Estimated by a model fitted to DFT

Crystal  System  Method  Binding energy (Fermi level at the host's own trapped hole's level) [eV]
bixbyite In2O3  Co at an interstitial site in the first coordination shell of the P-on-O substitution  ML-estimated HSE06  -3.26